AuNi₁₂Mg₃ [Im-3m]; ML-DFT (r2SCAN); shear modulus G 76 GPa
Zr₃Mn₆In₅Sn₁₀ [Pmm2]; ML-DFT (r2SCAN); shear modulus G 42.7 GPa
AcRuSi3 [I4mm]; ML-DFT-PBEsol; shear modulus G 61 GPa
Y4Mo3W3N12 [Pna21]; ML-DFT (r2SCAN); shear modulus G 156 GPa
Y₂FeB₆ [Cccm]; ML-DFT (r2SCAN); shear modulus G 187 GPa
ZnB₂SiO₆ [C2/c]; ML-DFT (r2SCAN); shear modulus G 94 GPa
KNaGa2Sb8 [P-1]; ML-DFT (r2SCAN); shear modulus G 12.7 GPa
ScNbZn₄ [F-43m]; ML-DFT (r2SCAN); shear modulus G 75 GPa
Ta₃Au₈Co₃Sn₂ [Pm-3m]; ML-r2SCAN+rVV10; shear modulus G 29.9 GPa
Y₂Rh₃Ge [P6₃/mmc]; ML-DFT (r2SCAN); shear modulus G 57 GPa
La₂Pt₄GaGe₃ [P-4m2]; ML-DFT (r2SCAN); shear modulus G 33.7 GPa
Pd₂Ta₃Co [R-3m]; ML-DFT (r2SCAN); shear modulus G 67 GPa
Ra6SrSb3F8 [Pbam]; ML-r2SCAN+rVV10; shear modulus G 22.4 GPa
Hf2Zr6Zn3Pd8Au [P-6m2]; ML-DFT (r2SCAN); shear modulus G 44.3 GPa
C₉H₁₂BrNO₃ [P-1]; ML-r2SCAN+rVV10; shear modulus G 5.8 GPa
Pd3Bi2As [Cmc21]; ML-DFT (r2SCAN); shear modulus G 25.0 GPa